Estimated by a model fitted to DFT

When ruthenium(0001)/osmium diboride (110) (ruthenium diboride type) is calculated with estimated r2SCAN+rVV10 (remark: this method has passed no lab check, and failed one on pairs that react), the work of separation (WoS) is 4.7 J m⁻². We ran estimated r2SCAN+rVV10 on cubic zinc selenide (110) grown on cubic potassium hexachloroplatinate (110) and found that its work of interfacial separation is 0.18 J m⁻². When fcc lead(100) grown on trigonal hafnium disulfide (0001) is calculated with estimated r2SCAN+rVV10 (remark: this method failed a lab check: work of separation), the work of interfacial separation is 0.45 J m⁻². When cubic lithium antimonide (111) grown on hexagonal SrAgP(10-10) is calculated with estimated r2SCAN+rVV10, the work of interfacial separation is 0.94 J m⁻². We ran estimated r2SCAN+rVV10 on tetragonal niobium phosphide (001) grown on ε-Cu15Si4(100) and found that its work of interfacial separation is 3.85 J m⁻². We ran estimated r2SCAN+rVV10 on Fe(110) on VN(001) (rock salt structure) (remark: this method has passed no lab check, and failed one on pairs that react) and found that its work of separation (WoS) is 3.23 J m⁻². We ran estimated r2SCAN+rVV10 on hexagonal CaIn2P2(0001) grown on hexagonal Al5C3N(0001) and found that its work of interfacial separation is 0.83 J m⁻². We ran estimated r2SCAN+rVV10 on rhombohedral thallium bismuth sulfide (10-14) grown on orthorhombic molybdenum trioxide (100) and found that its work of interfacial separation is 0.39 J m⁻². We ran estimated r2SCAN+rVV10 on cubic cobalt disilicide (111) grown on orthorhombic Na2PtO2(001) (remark: this method failed a lab check: work of separation) and found that its work of interfacial separation is 0.75 J m⁻². We ran estimated r2SCAN+rVV10 on Pb(111) on K-ended KMgF3(001) (cubic perovskite structure) (remark: this method failed a lab check: a work of adhesion's change between two substrates) and found that its work of separation (WoS) is 0.23 J m⁻². When Fm-3m Fe3Al(100) on Im-3m V(100) is calculated with estimated r2SCAN+rVV10, the work of interfacial separation is 6.09 J m⁻². When Cmc21 Sr2Nb2O7(010) on Pa-3 MgTe2(110) is calculated with estimated r2SCAN+rVV10, the work of interfacial separation is 0.39 J m⁻². We ran estimated r2SCAN+rVV10 on tetragonal Zr2Ni(110) grown on tetragonal cadmium diarsenide (100) (remark: this method failed a lab check: work of separation) and found that its work of interfacial separation is 3.36 J m⁻². We ran estimated r2SCAN+rVV10 on Fm-3m Ar(111) on Immm RbO(013) and found that its work of interfacial separation is 0.1 J m⁻². We ran estimated r2SCAN+rVV10 on β-W(100) grown on α-Al(100) and found that its work of interfacial separation is 4.42 J m⁻². When NaCl-type terbium monotelluride (100) grown on orthorhombic bismuth trifluoride (010) is calculated with estimated r2SCAN+rVV10 (remark: this method failed a lab check: work of separation), the work of interfacial separation is 1.24 J m⁻².